# Approximate values from a learned model for possibly hypothetical materials (not simulated directly)

With ML-r2SCAN with HSE06's shift, we obtain for (Nb$_2$O$_5$)$_{0.484}$(WO$_3$)$_{0.361}$(Ta$_2$O$_5$)$_{0.156}$ glass (remark: a learned potential made the glass; this method failed a lab check) an estimated optical gap E$_{opt}$ from Tauc extrapolation of 4.06 eV.

Calculations on BL Ni$_2$AsTe$_2$ with ML-r2SCAN+rVV10 (remark: this method failed a lab check) yield a reversible work of separation per unit interface area of 0.379 J/m^2.

Calculations on the (20-1) surface of Hf8CO11 [C2/m] with ML-r2SCAN+U yield a surface energy γ of 1.16 J/m^2.

Calculations on Zr2Ga3Al3 [Pmmm] with ML-r2SCAN meta-GGA yield a modulus of elasticity in shear of 54 GPa.

With ML-r2SCAN meta-GGA, we obtain for palladium dissolved at low concentration in body-centered cubic tungsten a solution energy E$_{sol}$ (elemental solute reference) of 1.48 eV.

With an ML model of a learned potential, we obtain for Ga$_{0.54}$Y$_{0.46}$O$_{0.81}$N$_{0.46}$ glass a mass density (ρ) of 4.80 g cm⁻³.

With ML-r2SCAN with HSE06 band edges, we obtain for the diamond(110)/IrSi interface (remark: this method failed a lab check) an n-type SBH of 4.54 eV.

With ML-r2SCAN+rVV10, we obtain for the Cu$_2$InI$_6$ (1 1 1) surface [P$\bar{1}$] a surface energy γ of 0.17 J/m^2.

With ML-r2SCAN with HSE06's shift, we obtain for (Ta$_2$O$_5$)$_{0.307}$(WO$_3$)$_{0.34}$(TiO$_2$)$_{0.353}$ glass (remark: a learned potential made the glass; this method failed a lab check) an estimated optical gap E$_{opt}$ from Tauc extrapolation of 4.14 eV.

With ML-r2SCAN+rVV10 with HSE06 band edges, we obtain for Ca vacancy in Ca3As2F [C2/c] (in the growth that favours it most) (remark: further charges may be stable) a defect formation energy at mid-gap of 1.62 eV.

Calculations on the RhAsI$_6$ (0 2 1) surface [C2/m] with ML-r2SCAN+rVV10 yield a surface energy γ of 0.18 J/m^2.

Calculations on Ti$_2$Nb$_3$V$_3$ [R3m] with ML-PBEsol with spin–orbit coupling yield a room-temperature resistivity of 120 μΩ·cm.

Calculations on the In$_x$Ga$_{1-x}$As (x = 0.125)/Si$_{1-x}$Ge$_x$ (x = 0.15625) heterojunction, pseudomorphic on Ge(001) with ML-HSE06 with spin–orbit coupling (remark: this method failed a lab check) yield a conduction band offset (second layer relative to the first layer) of -0.44 eV.

With ML-HSE06+D3, we obtain for Mg$_2$(BF$_4$)F$_3$ [R$\bar{3}$m] an estimated electronic band gap of 9.72 eV.

Calculations on Cs15YPb14Se22S [P21] with ML-r2SCAN meta-GGA yield an estimated electronic band gap of 1.71 eV.

With ML-RPBE, we obtain for the Sr$_6$Y$_4$Mg$_3$Fe$_3$Si$_8$ (0 1 0) surface [P$\bar{1}$] an O adsorption energy (RPBE) of -2.24 eV.